Estimates from a network trained on simulations for materials that may not exist (not first-principles results):

We ran ML-r2SCAN+rVV10 on the neutral Se vacancy in orthorhombic MgAlSbSe (Pca2₁) and found that its change in net magnetic moment per vacancy is -0.001 μB. We ran ML-DFT-r2SCAN on monoclinic KCuPS₄ (C2/c) and found that its m_dh* is 5.4 mₑ. When tetragonal La₂Li₄CuSb₃ (P4̄m2) is calculated with ML-DFT-r2SCAN, the stiffness coefficient c13 is 30 GPa. When monoclinic Sc₃Al₃Fe₄C₄ (Pm) is calculated with ML-DFT-r2SCAN, the largest local spin moment inside an integration sphere is 1.95 μB. When monoclinic Nb₂TlV₃MoO₁₇ (P2₁) is calculated with ML-DFT-r2SCAN, the theoretical density is 4.37 g/cm3. When orthorhombic Be₃Ti₂O₇ (Fmm2) is calculated with ML-DFT-r2SCAN, the mean energy of the longitudinal polar phonons is 96.8 meV. When triclinic C₆H₆CeNO₈Pt (P1̄) is calculated with ML-r2SCAN+rVV10, the slope of E_g versus pressure is -89 meV/GPa. We ran ML-DFT-PBEsol on tetragonal LuCoSb₂ (P4/nmm) and found that its N(E_F) is 0.503 per eV per atom. When ScBi8Pd30Rh (P4/mmm) is calculated with ML-DFT-r2SCAN, the N(E_F) is 0.417 per eV per atom. When monoclinic Tl₂MnTi₂Se₆ (C2/m) is calculated with ML-r2SCAN+rVV10, the bandgap calculated with spin–orbit coupling (SOC) is 0.13 eV. When orthorhombic Mg₃Be₄VN₆ (Cmc2₁) (for T = 300 K) is calculated with ML-DFT-r2SCAN, the κ_ph ∥ c is 14.1 W m⁻¹ K⁻¹. When cubic ZrIrSb (F4̄3m) is calculated with ML-DFT-r2SCAN, the frequency of the highest polar LO mode is 230 cm^-1.